Surrogate-model predictions for possibly hypothetical materials (not first-principles results)

With ML-r²SCAN+rVV10, we obtain for Bi₇NbAs₈O₂₄ [#1] a formation energy from the elements of -1.42 eV/atom.
Calculations on Sr₂MgN₂ [#139] with ML-r2SCAN (remark: without LO-TO splitting) yield a maximum zone-center phonon frequency (no LO-TO splitting) of 621 cm^-1.
Calculations on the AlSb₀.₃₁₂₅As₀.₆₈₇₅/indium phosphide heterojunction, (001) orientation, at the in-plane lattice constant of AlAs with ML-HSE06+SOC (remark: this method failed a lab check) yield a conduction-band offset (InP minus AlAs₀.₆₈₇₅Sb₀.₃₁₂₅) of -0.28 eV.
With ML-r2SCAN, we obtain for Ba₃Ca₆Ta₂Ag₃Pd₃ [#63] a bulk modulus B of 31.7 GPa.
With ML-r2SCAN, we obtain for paired Ba-on-Hf and Hf-on-Ba antisites in Ba₂Hf₇O₁₆ [#148] (charge: 0) a total energy change on exchanging the positions of two nearby atoms of 3.85 eV.
With ML-r2SCAN, we obtain for IrRh₃Sb₈ [#10] a formation energy from the elements of -0.46 eV/atom.
With ML-HSE06, we obtain for an arsenic interstitial (Asᵢ) in Cd₂Ge₂AsP₃ [#17] (remark: further charges may be stable) a trap level Et − Ev (+/0) of 0.82 eV.
Calculations on the GaSb₀.₅As₀.₅/gallium antimonide heterojunction, (001) orientation, at the in-plane lattice constant of In₀.₁₈₇₅Al₀.₈₁₂₅P with ML-HSE06+SOC (remark: this method failed a lab check) yield a conduction-band offset (GaSb minus GaAs₀.₅Sb₀.₅) of -0.11 eV.